# Output of a DFT surrogate for real and hypothetical materials (not calculations)

We ran ML-r²SCAN on Ta3Co in contact with a-SiO2 (remark: a learned potential made the glass; this method failed a lab check) and found that its metal gate effective work function is 4.02 eV.